Approximate values from a learned model for materials that may not exist (not first-principles results).

Th3BaO (Pm-3m), (211) surface by ML-r2SCAN → surface energy 0.87 J/m2
KMg2ScS4 (P-3m1), (10-10) surface, from the bulk band edges by ML-HSE06 → ionization potential (IP) 5.68 eV
amorphous Zr33Nb32Hf25Ti10 oxide by ML-r2SCAN+rVV10 (remark: a learned potential made the glass) → ΔE_form -3.36 eV per atom
interface between amorphous Be2Y2O5 and InGaAs2 by ML-r2SCAN with hybrid band edges (remark: a learned potential made the glass; this method failed a lab check) → CBO (Be2Y2O5 − InGaAs2) 3.15 eV
Ag2HgSnTe4 (001) (I-42m) by ML-r2SCAN → ionization potential (IP) 5.07 eV
ZnS0.4375Te0.5625/Ge0.9375Sn0.0625 interface, strained to GaAs (110) by ML-HSE06+SOC (remark: this method failed a lab check) → CBO (Ge0.9375Sn0.0625 − ZnS0.4375Te0.5625) -0.51 eV
Al3Zn3Te2As3Se (P3) by ML-r2SCAN → estimated E_gap 1.91 eV
BaGe2 (P-3m1), Ge and Ba on each other's sites, charge: 0 by ML-r2SCAN → site-exchange energy for two neighboring atoms 3.97 eV
YHf3Al2 (Ibam) by ML-r2SCAN → ρ(300 K) 80 μΩ·cm
Al0.1875Ga0.8125As/In0.4375Ga0.5625P interface, strained to GaAs (110) by ML-HSE06+SOC (remark: this method failed a lab check) → CBO (In0.4375Ga0.5625P − Al0.1875Ga0.8125As) 0.05 eV
KZn2(HPO4)(PO4) (R-3m) by ML-r2SCAN → mh 3.9 m₀
BL BaSnF4 by ML-r2SCAN+rVV10 (remark: this method failed a lab check) → ideal work of separation 0.322 J/m2
FeGe (011) (Pnma) by an ML model of the study of adsorption in HSE06 (starting from r2SCAN's structures) → H2O adsorption energy (HSE06) -0.34 eV
Ag2CaSiO4 (Pc) by ML-r2SCAN → static εr 9.8
In0.9375Ga0.0625As/aluminum arsenide interface, strained to GaAs0.125Sb0.875 (001) by ML-HSE06+SOC (remark: this method failed a lab check) → VBO (In0.9375Ga0.0625As − AlAs) 0.24 eV
BaGd4Ti4O15 (P3c1) by ML-r2SCAN → high-frequency dielectric constant 5.23
TeSeO4 (P42/m), V_Se by ML-HSE06 (remark: further charges may be stable) → charge-state transition level (0/1-) referenced to the VBM 1.63 eV
Co(ZrH4N2O)2(OZrN)2 (P-1) by ML-r2SCAN+rVV10 and HSE06 → static εr 11.9
Cs4SeCl2 (Cmmm) by ML-r2SCAN → clamped-ion permittivity ε∞ computed with the r2SCAN functional 2.77
Sc11ThN12 (C2/m) by ML-r2SCAN → G 149 GPa
NbMo2Si2N6 (R-3m), (21-31) surface by ML-r2SCAN → workfunction 4.46 eV
Li2Zr9CrO24 (I-42m) by ML-r2SCAN+U → conduction-band effective mass 10.4 m₀
NaAgCl5 (Immm) by ML-r2SCAN → E_f -0.87 eV per atom
MgSnAsP (Cc) by ML-r2SCAN → high-frequency dielectric constant 8.9
MoCrC (111) (Pca21) by an ML model of the study of adsorption in HSE06+D4 (starting from r2SCAN's structures) → OH adsorption energy (HSE06+D4) -1.80 eV
Sr2ScAlS5 (Cmc21), temperature: 300 by ML-r2SCAN+rVV10 → isotropic average of the lattice thermal conductivity tensor at 300 K without isotopic disorder (phonon Boltzmann equation, r2SCAN meta-GGA) 2.77 W/mK
Sc3Ti2Sb3 (10-10) (P63/mcm) by ML-r2SCAN → workfunction 4.21 eV
In0.9375Ga0.0625As/GaAs on InP(001) by ML-HSE06+SOC (remark: this method failed a lab check) → VBO (In0.9375Ga0.0625As − GaAs) -0.03 eV
Im-3m Na(110) on Pnnm FeP2(001) by ML-r2SCAN+rVV10 with HSE06 band edges (remark: this method failed a lab check) → n-type SBH 0.89 eV
ZnAl2O4 (001) (Imma) by ML-r2SCAN+U → ionization potential (IP) 7.99 eV
In0.625Ga0.375As/In0.125Al0.125Ga0.75P interface, strained to GaP (001) by ML-HSE06+SOC (remark: this method failed a lab check) → VBO (In0.625Ga0.375As − In0.125Al0.125Ga0.75P) 0.94 eV
amorphous As33Sb5Te45Se17 by ML-r2SCAN+rVV10 (remark: a learned potential made the glass) → Young's modulus 18.5 GPa